Estimates only: a machine-learned model predicted what each named method would give, and no value below is a calculation or measurement. Some random noise has been added.

Surrogate r2SCAN | one Cu atom in an interstitial position at the plane of contact between ScGe and Ge(001) (remark: an idealized interface) | bulk-to-interface transfer energy (dopant energy at the best interface site minus that in the semiconductor) | -1.5 eV
Next is the Mn_i defect at the plane of contact between amorphous Hf2La2O7 and Si(001) (remark: an idealized interface; a learned potential made the glass), where surrogate r2SCAN puts the dopant segregation energy at about 0.16 eV.
For an interstitial Pt atom at an interface site in the Nb/Ge(001) stack (remark: an idealized interface), the segregation energy (dopant energy at the best interface site minus that inside the semiconductor) expected from surrogate r2SCAN is -2.6 eV.
The surrogate r2SCAN value of the interface segregation energy (lowest-energy interface site minus semiconductor bulk site) for an interstitial Pt atom at an interface site in the Sr5Ge3/SiGe(001) stack (remark: an idealized interface) is -2.47 eV.
